# Approximate values from a learned model for known or invented materials (not simulated directly)

ML-r2SCAN meta-GGA run on (112) tetragonal Th₂Au surface (space group I4/mcm, #140) finished: electron work function = 3.3 eV
ML-r2SCAN meta-GGA run on hexagonal Y₃Al₁₀B₃C₆ (space group P6₃mc, #186) finished: average linear thermal expansion coefficient at 300 K = 6 ppm/°C
ML-r2SCAN+rVV10 run on hexagonal WSe₂ (0001) with a cubic TiN (100) overlayer (remark: this method failed a lab check) finished: work of separation (WoS) = 0.6 J m⁻²
ML-r2SCAN meta-GGA run on amorphous Ni49Pt26Hf17P8 (remark: a learned potential made the glass) finished: formation energy = -0.5 eV atom⁻¹
ML-r2SCAN meta-GGA run on Sm/GaAs (001) Schottky junction finished: interface energy = -3.6 J m⁻²
ML-HSE06 + SOC run on junction between Ga₀.₉₃₇₅Al₀.₀₆₂₅N and Zn₀.₈₁₂₅Cd₀.₁₈₇₅O, pseudomorphic on GaN(0001) (remark: this method failed a lab check) finished: valence band offset of Al₀.₀₆₂₅Ga₀.₉₃₇₅N with respect to Cd₀.₁₈₇₅Zn₀.₈₁₂₅O = -0.2 eV
ML-r2SCAN+U run on hexagonal RbCr₂OsO₆ (space group P6₃22, #182) finished: B0 = 57 GPa
ML-r2SCAN meta-GGA run on La3Sm5O12 (space group P21/m) finished: effective mass of a hole (m*h) = 4 m_0